These calculated values have been blurred a little, so none is exact.

The interfacial segregation energy relative to bulk Si0.75Ge0.25 obtained with approximate DFT-HSE06 for the Si0.75Ge0.25/Si(001) heterostructure with an interfacial Ge or Si atom replaced by Sb (1.69·10¹⁴ at./cm²) (remark: the alloy is an ordered stand-in) is 0.00 eV.
The approximate PBE0 prediction for the charge-state transition level (−/2−) referenced to the VBM of Ge_Al–V_O in alpha-Al2O3 (remark: Ge_Al–v_O can rearrange into a lower defect) is 7.32 eV.
The short answer is that the approximate HSE06 + SOC conduction band offset ΔE_c (positive if lower in the first layer) for a Zn0.5625Mg0.4375S0.6875Te0.3125/Mg0.5Hg0.5S heterostructure grown on GaAs(110) is about -0.8 eV.
For the change in electron Schottky barrier height for an amorphous Ti0.50Si0.50 contact on Si (wide sample 4) with As in place of the Si atom at site 8 in the film (adjacent to 4 Ti and 5 Si), the approximate HSE06 + SOC value is about 0.15 eV.
Method: approximate r²SCAN+rVV10 with HSE06 band edges; property: valence band offset ΔE_v (positive if lower in the top layer); structure: a PbFI/Bi2Te2Se heterobilayer (remark: this method failed a lab check: barrier for holes); value: about 1.7 eV.
The approximate PBE0 data give the E_b (C_O^6+ + Si_Al^+ -> (C_O–Si_Al)^7+, positive means attraction) for C_O–Si_Al in α-Al2O3 (R-3c) (remark: the host may rearrange around C_O–Si_Al(+7); C_O–Si_Al(+7) may not be converged; C_O(+6) may not be converged) as -2.54 eV.
Result for V_P in zinc-blende GaP (F-43m) (remark: v_P can rearrange into a lower defect), approximate DFT-HSE06 level, metastable charge-state transition level (0/−) referenced to the VBM: about 1.16 eV.
